According to ML-r2SCAN with HSE06's shift, amorphous As32S62Te6 (remark: a learned potential made the glass; this method failed a lab check) has an estimated Tauc-plot optical bandgap of 1.8 eV.
At the ML-r2SCAN+rVV10 level, As2Al3 (Fdd2, no. 43) shows a heat of formation of -0.3 eV per atom.